At the ML-r²SCAN+rVV10 level, SiHfON glass (33.7 at.% Si, 2.9 at.% Hf, 43.7 at.% O and 19.7 at.% N) (remark: a learned potential made the glass) shows a dens. of 3.08 g/cm³. According to ML-DFT (r2SCAN), the (001) surface of Rh8W24CuHg7 (space group P4mm) has a surface formation energy of 0.54 J/m². According to ML-DFT (r2SCAN), Ni3ZrPS2 (space group R-3m) has a bulk modulus B of 128 GPa. At the ML-r²SCAN+rVV10 level, Zr$_{2}$Te$_{4}$O$_{11}$Br$_{2}$ (space group Pbcm) shows a m$_{h}$* of 1.50 m_e.